# Neural-network predictions for known or invented materials

ScIr on InP(001); ML-r2SCAN; areal energy density of the interface: 0.26 J/m²
Tm on InP(001); ML-r2SCAN; areal energy density of the interface: -3.43 J/m²
LaIr5 on InP(001); ML-r2SCAN; areal energy density of the interface: -0.88 J/m²
Ti5Si3 on BP(110); ML-r2SCAN; areal energy density of the interface: 1.17 J/m²